triclinic LiPbSnVO6 (space group P1, #1)
functional: ML-r2SCAN meta-GGA
ion-clamped dielectric constant (r²SCAN): 4.75

hexagonal LiIn2N2 (space group P6_3/mmc, #194)
functional: ML-r2SCAN meta-GGA
ion-clamped dielectric constant (r²SCAN): 8.4

monoclinic BaY2Si2S8 (space group C2, #5)
functional: ML-HSE06 hybrid DFT
electronic part of the relative permittivity (ε_el): 4.91

orthorhombic BaYAgSeS2 (space group Cmcm, #63)
functional: ML-r²SCAN and r²SCAN+rVV10
electronic part of the relative permittivity (ε_el): 5.99

rhombohedral Sr2CuO2Br (space group R-3m, #166)
functional: ML-r2SCAN meta-GGA
electronic part of the relative permittivity (ε_el): 3.55

orthorhombic RbSbS3 (space group Pnma, #62)
functional: ML-r2SCAN meta-GGA
ion-clamped dielectric constant (r²SCAN): 5.67

rhombohedral Rb4PbF6 (space group R-3c, #167)
functional: ML-r2SCAN meta-GGA
ion-clamped dielectric constant (r²SCAN): 2.25

triclinic C28H34N8O8S2 (space group P-1, #2)
functional: ML-HSE06 hybrid DFT
electronic part of the relative permittivity (ε_el): 2.87

tetragonal LiGaGe2N4 (space group I-42m, #121)
functional: ML-r2SCAN meta-GGA
ion-clamped dielectric constant (r²SCAN): 5.22

triclinic Gd6Zr6Zn2S6O17 (space group P-1, #2)
functional: ML-r2SCAN meta-GGA
ion-clamped dielectric constant (r²SCAN): 5.52

triclinic K3NbTeS3 (space group P1, #1)
functional: ML-r2SCAN meta-GGA
electronic part of the relative permittivity (ε_el): 4.01

SrGa4O7 (space group P63/m)
functional: ML-HSE06 hybrid DFT
electronic part of the relative permittivity (ε_el): 3.32

SrCa3Nb2O9 (space group P-3c1)
functional: ML-r2SCAN meta-GGA
electronic part of the relative permittivity (ε_el): 3.85

rhombohedral Zn3InScS6 (space group R3m, #160)
functional: ML-HSE06 hybrid DFT
electronic part of the relative permittivity (ε_el): 5.69

tetragonal Li2CuScN2 (space group P-4m2, #115)
functional: ML-r2SCAN meta-GGA
ion-clamped dielectric constant (r²SCAN): 7.10

cubic Sr2YBiO6 (space group Pn-3, #201)
functional: ML-HSE06 hybrid DFT
electronic part of the relative permittivity (ε_el): 3.86

CaSeO4 (space group P4)
functional: ML-r2SCAN meta-GGA
ion-clamped dielectric constant (r²SCAN): 2.95

K4Ag2InAlP4 (space group I222)
functional: ML-r2SCAN meta-GGA
ion-clamped dielectric constant (r²SCAN): 6.87

orthorhombic AgYHgSe3 (space group Cmcm, #63)
functional: ML-r²SCAN and r²SCAN+rVV10
electronic part of the relative permittivity (ε_el): 8.4

Cu2Bi7S7O10 (space group P213)
functional: ML-r²SCAN and r²SCAN+rVV10
electronic part of the relative permittivity (ε_el): 7.41

monoclinic Mg2ZnSe2S (space group Cc, #9)
functional: ML-HSE06, on the structure from r²SCAN+rVV10
electronic part of the relative permittivity (ε_el): 4.54

triclinic CaVO3F (space group P1, #1)
functional: ML-r²SCAN0
electronic part of the relative permittivity (ε_el): 3.33

MgTa4ZnO12 (space group Pbcn)
functional: ML-HSE06 hybrid DFT
electronic part of the relative permittivity (ε_el): 4.43

orthorhombic CaYO(AlO3) (space group Pnma, #62)
functional: ML-HSE06 hybrid DFT
electronic part of the relative permittivity (ε_el): 3.15